These calculated values have been blurred a little, so none is exact

When Ti_Nb–V_Nb pair in Nb [Im-3m] (bcc) is calculated with approximate r2SCAN, the migration barrier (in all three dimensions) is 0.85 eV.
We ran approximate HSE06 on interstitial Br diffusion in TiO2 [I41/amd] (anatase, charge +1) and found that its migration barrier (in all three dimensions) is 0.8 eV.
We ran approximate HSE06 on the +2 state of mobile interstitial Ca in SiGe (ordered zinc-blende) and found that its rate-limiting migration barrier (in all three dimensions) is 1.69 eV.
When Au_i(+3) in HfO2 (polar orthorhombic) is calculated with approximate HSE06, the hopping barrier for long-range diffusion (along [0 0 1]) is 2.8 eV.